formula & space group & case & theory & remark & result \\
\hline
bilayer bismuth & - & - & ML-r²SCAN+rVV10 & this method failed a lab check & work of separation 0.37 J/m² \\
Cu9Ag6Br5O5 & P-1 & - & ML-HSE & - & estimated band gap E_g 1.4 eV \\
Ca3Rh4Ga2 & C2/m & - & ML-r²SCAN & - & E_form -0.6 eV atom⁻¹ \\
B in Ru at 650 K & - & - & ML-r²SCAN & - & segregation free energy at grain boundaries (ΔF_seg) -1.6 eV \\
(110) Rh2SeO6 surface & P42/mnm & - & ML-r²SCAN & - & γ_surf 1.0 J/m² \\
a-S34W33Te33 & - & - & ML-r²SCAN & a learned potential made the glass & DC dielectric constant 15 \\
Sb3PdSn3 & Imm2 & - & ML-r²SCAN & - & E_form -0.1 eV atom⁻¹ \\
Ca4Mg3Ag2 & C2/m & - & ML-r²SCAN & - & Drude plasma frequency 4.1 eV \\
a-Si0.71Zr0.29O0.8N0.8 & - & - & ML-r²SCAN+rVV10 & a learned potential made the glass & ΔE_form -2.1 eV atom⁻¹ \\
amorphous Ge32Sb5Ga63 & - & - & ML-r²SCAN+rVV10 & a learned potential made the glass & ΔE_form 0.2 eV atom⁻¹ \\
NaPaN2 & R-3m & - & ML-r²SCAN & - & bulk modulus 97 GPa \\
SrMg3Ag2 & P6/mmm & (11-22) surface & an ML model of the study of adsorption in HSE06+D4 (starting from r²SCAN+rVV10's structures) & - & E_ads of CO (HSE06+D4) -0.9 eV \\
bilayer VSiTe3 & - & - & ML-r²SCAN+rVV10 & this method failed a lab check & work of separation 0.29 J/m² \\
Cu16LiB15S32 & P-4 & - & ML-r²SCAN & - & bulk modulus 114 GPa \\
a-Si0.6Ti0.4O1.41N0.4 & - & - & ML-r²SCAN+rVV10 & a learned potential made the glass & ΔE_form -2.6 eV atom⁻¹ \\
crystalline CrNb–a-HfO2 interface, with 2 interfacial O atoms per nm² & - & - & ML-r²SCAN & a learned potential made the glass & work of adhesion W_ad for rigid separation 3.2 J/m² \\
Cs13Ag2As5 & P-3m1 & - & ML-r²SCAN+rVV10 & - & bulk modulus 14 GPa \\
Si(110) covered by HfOs, with Sr segregation & - & - & ML-r²SCAN & - & interfacial energy per unit area (γ_int) 0.8 J/m² \\
amorphous Sb91Ta9 oxide & - & - & ML-r²SCAN & a learned potential made the glass & estimated band gap (tail states included) 2.5 eV \\
ordered HgSe0.8Te0.2 & P3m1 & - & ML-r²SCAN+rVV10 & - & shear modulus μ 12 GPa \\
a-P2O5-SiO2-La2O3-Y2O3 (29.7 mol% P2O5, 18.8 mol% La2O3 and 7.8 mol% Y2O3, balance SiO2) & - & - & ML-r²SCAN+rVV10 & a learned potential made the glass & density 3.8 g/cm³ \\
BaCaCdP2 & Cmc21 & - & ML-r²SCAN and r²SCAN+rVV10 & - & optical permittivity ε_opt 9 \\
Ni3Rh & Fm-3m & Ni diffusing interstitially, path: the easiest & ML-r²SCAN on a learned potential's paths & - & diffusion energy barrier 0.2 eV \\
Ba2GaTaO6 & C2/m & - & ML-r²SCAN & - & optical permittivity ε_opt 4.5 \\
Ca3MnO4 & R-3m & - & ML-r²SCANh & - & estimated band gap E_g 4.0 eV \\
Fm-3m AcH2(110) on I41/amd GdVO4(110) & - & - & ML-r²SCAN+rVV10 with HSE06 band edges & this method failed a lab check; 4f levels left out & electron injection barrier 0.4 eV \\
ordered Zr0.8Ti0.2N & I4/m & neutral vacant N site (Va_N), N-rich chemical potentials & ML-r²SCAN & - & ΔE_f 3.4 eV \\
a-P0.9Ta0.1O2.5 deposited on GaN & - & - & ML-r²SCAN with hybrid band edges & a learned potential made the glass; this method failed a lab check & conduction-band offset ΔE_c (P0.9Ta0.1O2.5 relative to GaN) 4.3 eV \\
In0.125Ga0.875As0.5625Sb0.4375/Al0.375Ga0.625As0.875Sb0.125 heterojunction on a (001) GaAs substrate & - & - & ML-HSE06+SOC & this method failed a lab check & hole barrier from In0.125Ga0.875As0.5625Sb0.4375 into Al0.375Ga0.625As0.875Sb0.125 0.6 eV \\
amorphous Si59Cu41 oxynitride with 38% N & - & - & ML-r²SCAN & a learned potential made the glass & DC dielectric constant 8 \\
SmNiB4 & Cmmm & (110) surface & ML-r²SCAN & - & electron work function 3.8 eV \\
Na2Co3(SO4)3(OH)2·2H2O & Cmc21 & - & ML-r²SCAN+U & - & estimated band gap E_g 3.7 eV \\